Estimates, from a fitted model

Columns: ML-estimated Debye temperature θ_D [kelvin]; ML-estimated volume per atom [Å³]
BaDyZn: 150, 35.0
SrEr2Bi2: 180, 31.0